Neural-network predictions for real and hypothetical materials (not simulated directly).

[ML-r2SCAN on a learned potential's paths] orthorhombic BiAl8O7 [No. 25], oxygen hopping between interstitial positions, path: the easiest: migration energy ΔEm = 1.40 eV
[ML-r2SCAN on a learned potential's paths] rhombohedral Ba3SmAlO6 [No. 167], barium hopping between interstitial positions, ion charge: 2, path: the easiest: migration energy ΔEm = 0.42 eV
[ML-HSE06 on a learned potential's paths] orthorhombic CdB4 [No. 62], cadmium hopping between interstitial positions, path: the easiest: migration energy ΔEm = 0.34 eV
[ML-r2SCAN+rVV10 on a learned potential's paths] triclinic C11H9F3RuS [No. 2], migration of the sulfur vacancy, ion charge: 1, path: the easiest: migration energy ΔEm = 1.41 eV
[ML-r2SCAN+rVV10 on a learned potential's paths] tetragonal EuIBr [No. 129], migration of the bromine vacancy, path: the easiest: migration energy ΔEm = 0.69 eV
[ML-r2SCAN on a learned potential's paths] BaAl2Ge2O8 [C2/c], O migration by the vacancy mechanism, charge: -2, path: the easiest: migration energy ΔEm = 0.72 eV
[ML-r2SCAN+rVV10 on a learned potential's paths] tetragonal NdOBr [No. 129], migration of the bromine vacancy, path: the easiest: migration energy ΔEm = 0.81 eV
[ML-r2SCAN on a learned potential's paths] Hf4Ge3Si [P21/m], Ge migration by the vacancy mechanism, path: the easiest: migration energy ΔEm = 0.82 eV
[ML-r2SCAN on a learned potential's paths] hexagonal Hf [No. 194], hafnium hopping between interstitial positions, path: the easiest: migration energy ΔEm = 0.35 eV
[ML-r2SCAN on a learned potential's paths] tetragonal Ca7Cd3Sb2Pt4Au3 [No. 81], migration of the cadmium vacancy, path: the easiest: migration energy ΔEm = 1.07 eV
[ML-HSE06 on a learned potential's paths] Zn4InGaO7 [P63/mmc], Zn migration by the interstitial mechanism, charge: 2, path: the easiest: migration energy ΔEm = 0.82 eV
[ML-r2SCAN on a learned potential's paths] tetragonal ZrPt2Au [No. 119], gold hopping between interstitial positions, path: the easiest: migration energy ΔEm = 0.35 eV
[ML-HSE06 on a learned potential's paths] CaSnO3 [Pm-3m], Ca migration by the interstitial mechanism, charge: 2, path: the easiest: migration energy ΔEm = 0.74 eV
[ML-HSE06 on a learned potential's paths] tetragonal Pb2ThTiO6 [No. 107], lead hopping between interstitial positions, ion charge: 2, path: the easiest: migration energy ΔEm = 0.01 eV
[ML-r2SCAN+rVV10 on a learned potential's paths] hexagonal DyS [No. 194], migration of the sulfur vacancy, path: the easiest: migration energy ΔEm = 2.39 eV
[ML-r2SCAN+rVV10 on a learned potential's paths] tetragonal NaGaTe2 [No. 122], migration of the sodium vacancy, ion charge: 1, path: the easiest: migration energy ΔEm = 0.27 eV